crystal, symmetry, theory, result
P2Ru5Au2, No. 115, ML-r2SCAN, plasma frequency 3.5 eV
Sn4Fe4CaSr, No. 136, ML-r2SCAN, plasma frequency 2.5 eV
Pd6Y5, No. 65, ML-r2SCAN, plasma frequency 3.6 eV
Mg2Ir2NiCoTa2, No. 47, ML-r2SCAN, plasma frequency 3.2 eV
RuMg23La6, No. 225, ML-r2SCAN, plasma frequency 2.0 eV
ordered Sn0.125Ge0.875Te, No. 225, ML-r²SCAN+rVV10, plasma frequency 1.3 eV
NbVTi2, No. 123, ML-r2SCAN, plasma frequency 3.6 eV
AgSr3Ba, No. 12, ML-r2SCAN, plasma frequency 1.8 eV
Au4Zn3Gd2, No. 64, ML-r2SCAN, plasma frequency 3.5 eV
Ni6Y3Si2, No. 229, ML-r2SCAN, plasma frequency 1.8 eV
Pt6Mo2La3, No. 5, ML-r2SCAN, plasma frequency 2.1 eV
Ca2Dy2Al9Ag, P63/mmc, ML-r2SCAN, plasma frequency 3.3 eV
Zn8Cu3Ca2Si6, No. 166, ML-r2SCAN, unscreened plasma frequency ω_p from the r²SCAN functional 3.7 eV
Rh8Zn4Sc9Sr3, No. 123, ML-r2SCAN, plasma frequency 2.9 eV
NiAgZn4, Cmmm, ML-r2SCAN, plasma frequency 7.3 eV
Ce2La4SbS, No. 10, ML-r²SCAN+rVV10, plasma frequency 1.9 eV
RhSrOF4, No. 57, ML-r2SCAN, plasma frequency 0.7 eV
RhY2La, No. 63, ML-r2SCAN, plasma frequency 2.5 eV
Y5Mn2Au, I4/mcm, ML-r2SCAN, plasma frequency 1.8 eV
AuAgTa, No. 129, ML-r2SCAN, plasma frequency 5.3 eV
ordered Ba0.5Sr1.5Zn, No. 99, ML-r2SCAN, plasma frequency 3.2 eV
InZr4AsN2, No. 187, ML-r2SCAN, plasma frequency 3.1 eV
PdAuAl2, Fm-3m, ML-r2SCAN, plasma frequency 8.0 eV
TiRhIrGe, Cmmm, ML-r2SCAN, plasma frequency 2.8 eV
MnTiC2, No. 164, ML-r2SCAN, plasma frequency 2.8 eV
SrPtEr, No. 186, ML-r2SCAN, plasma frequency 3.0 eV
MnZn5Co13SnRh4, P1, ML-r2SCAN, plasma frequency 3.8 eV
CuPd3Sr2As4, No. 115, ML-r2SCAN, plasma frequency 4.0 eV
Nb5Ru4B, P21/m, ML-r2SCAN, plasma frequency 2.9 eV
Mg2Cu3P6Pd4, No. 6, ML-r2SCAN, plasma frequency 3.5 eV
Zn2CuMn, No. 123, "ML-r²SCAN, from the Fermi surface", average plasma frequency ω_p 6.2 eV
Ta2HfP4, No. 63, ML-r2SCAN, plasma frequency 3.1 eV